Calculated results with some random noise added

Formula, Symmetry, Case, Functional, Energy released by the reaction Ti_Hf(+1) + Li_i(+1) → Ti_Hf–Li_i(+2) [eV]
monoclinic HfO2, P21/c, "nearest-neighbor pair of an extra, interstitial lithium atom and titanium on the hafnium site", approximate HSE06, 0.22